Estimated by a model fitted to DFT

orthorhombic Ta3N5(110) with a hexagonal K3As(0001) overlayer by ML-predicted r2SCAN+rVV10 → interface separation energy 0.84 J/m²
trigonal SrSb2O6(10-11) with a monoclinic Te2O5(001) overlayer by ML-predicted r2SCAN+rVV10 → interface separation energy 0.94 J/m²
InSe(0001) (P6_3/mmc) with a fcc Cu(110) overlayer by ML-predicted r2SCAN+rVV10 (remark: this method failed a lab check: work of separation) → interface separation energy 0.92 J/m²
orthorhombic YFeO3(110) with a hexagonal Ta5N6(0001) overlayer by ML-predicted r2SCAN+rVV10 (remark: this method failed a lab check: work of separation) → interface separation energy 3.38 J/m²
trigonal CaMg2Bi2(10-11) with a CrB-type TaB(111) overlayer by ML-predicted r2SCAN+rVV10 (remark: this method failed a lab check: work of separation) → interface separation energy 1.64 J/m²
Pa-3 PdAs2(110) on P21/m TaSe3(001) by ML-predicted r2SCAN+rVV10 → interface separation energy 0.67 J/m²
interface between Ca(111) and WO2(100) by ML-predicted r2SCAN+rVV10 (remark: this method has passed no lab check, and failed one on pairs that react) → work of interfacial separation per unit area 2.12 J/m²
B2 YAg(110) with a tetragonal TaO2(100) overlayer by ML-predicted r2SCAN+rVV10 → interface separation energy 1.88 J/m²
tetragonal Ti5Se4(100) with a cubic Ta3Al2C(110) overlayer by ML-predicted r2SCAN+rVV10 → interface separation energy 1.57 J/m²
hexagonal Hf(10-10) with an orthorhombic YSi(001) overlayer by ML-predicted r2SCAN+rVV10 → interface separation energy 3.03 J/m²
Fm-3m Al(100) on P63/mmc Ti2InN(10-10) by ML-predicted r2SCAN+rVV10 → interface separation energy 1.59 J/m²
trigonal CdAs2O6(10-10) with a δ-NbN(100) overlayer by ML-predicted r2SCAN+rVV10 (remark: this method failed a lab check: work of separation) → interface separation energy 3.17 J/m²
Fm-3m Pt(110) on P42/mnm Ti2N(110) by ML-predicted r2SCAN+rVV10 → interface separation energy 6.75 J/m²
trigonal SnSe2(0001) with a fcc Co(100) overlayer by ML-predicted r2SCAN+rVV10 (remark: this method failed a lab check: work of separation) → interface separation energy 2.25 J/m²
P63/mmc Tc(10-10) on I41/amd ZrSiO4(110) by ML-predicted r2SCAN+rVV10 (remark: this method failed a lab check: work of separation) → interface separation energy 1.14 J/m²
tetragonal Y2BiO2(101) with a L12 NbRh3(100) overlayer by ML-predicted r2SCAN+rVV10 → interface separation energy 2.21 J/m²
tetragonal Ga2AsP(112) [zincblende (110)] with a trigonal Ta2C(0001) overlayer by ML-predicted r2SCAN+rVV10 (remark: this method failed a lab check: work of separation) → interface separation energy 3.16 J/m²
tetragonal TaO2(100) with a tetragonal CuAl2(110) overlayer by ML-predicted r2SCAN+rVV10 → interface separation energy 1.66 J/m²
Fm-3m Al(111) on I4/mmm Mn2Au(001) by ML-predicted r2SCAN+rVV10 → interface separation energy 3.08 J/m²
orthorhombic Pt2Ge3(001) with an orthorhombic NiGe(001) overlayer by ML-predicted r2SCAN+rVV10 → interface separation energy 3.11 J/m²
fluorite-type PtIn2(111) with a tetragonal YSi2(001) overlayer by ML-predicted r2SCAN+rVV10 → interface separation energy 1.46 J/m²
trirutile MgSb2O6(001) with a tetragonal Mn2Au(001) overlayer by ML-predicted r2SCAN+rVV10 (remark: this method failed a lab check: work of separation) → interface separation energy 4.03 J/m²
orthorhombic MgSiN2(010) with a cubic NaF(100) overlayer by ML-predicted r2SCAN+rVV10 → interface separation energy 0.6 J/m²
C2/m TaAs2(20-1) on P63/mmc CrSb(10-10) by ML-predicted r2SCAN+rVV10 → interface separation energy 1.41 J/m²